Estimated by a model fitted to DFT

Q: What does ML-r²SCAN+rVV10 give for orthorhombic TiSi(001) on tetragonal W5Si3(110)?
A: The work of separation is 3.77 J/m².

Task: estimate the ML-r²SCAN+rVV10 result for bcc Cr(110) on cuprite Cu2O(110) (remark: this method failed a lab check: work of separation).
Answer: work of separation 3.21 J/m²

Task: estimate the ML-r²SCAN+rVV10 result for orthorhombic YSi(111) on tetragonal SnO2(100) (remark: this method failed a lab check: work of separation).
Answer: work of separation 2.19 J/m²

Task: estimate the ML-r²SCAN+rVV10 result for AlB2-type ThNi2(0001) on cubic Sr3SnO(110).
Answer: work of separation 1.9 J/m²

Q: What does ML-r²SCAN+rVV10 give for cubic CoSi2(111) on monoclinic TaSb2(10-1)?
A: The work of separation is 1.46 J/m².

Q: What does ML-r²SCAN+rVV10 give for hexagonal perovskite Ba5Nb4O15(0001) on rhombohedral YOF(0001)?
A: The work of separation is 0.35 J/m².

Task: estimate the ML-r²SCAN+rVV10 result for C2/m TaSb2(10-1) on Pmn21 WTe2(001).
Answer: work of separation 0.32 J/m²

Q: What does ML-r²SCAN+rVV10 give for cubic Pd13Te3(100) on tetragonal Sr4P2O(110) (remark: this method failed a lab check: work of separation)?
A: The work of separation is 1.67 J/m².